Machine-learning estimates, not calculations

| formula | theory | remark | work of separation [J/m²] |
|---|---|---|---|
| cubic CoSi2 (111)/tetragonal FePt (100) | ML-r2SCAN+rVV10 | - | 3.9 |
| Pm-3m YAg(111) on R-3m Sb(0001) | ML-r2SCAN+rVV10 | - | 2 |
| hexagonal PtSn (10-10)/scheelite-type CaZnF4 (101) | ML-r2SCAN+rVV10 | this method failed a lab check: work of separation | 0.8 |
| tetragonal NbAs (001)/CsCl-type SmRh (111) | ML-r2SCAN+rVV10 | - | 3.5 |
| Fm-3m TiC(100) on Fm-3m Co(100) | ML-r2SCAN+rVV10 | - | 3.5 |
| tetragonal Y2BiO2 (001)/tetragonal CuBSe2 (110) | ML-r2SCAN+rVV10 | this method failed a lab check: work of separation | 1.9 |
| tetragonal PrOI (001)/tetragonal MgH2 (100) | ML-r2SCAN+rVV10 | - | 0.1 |
| TiSi2 (001) [Fddd]/pyrite-type PdAs2 (111) | ML-r2SCAN+rVV10 | - | 2.8 |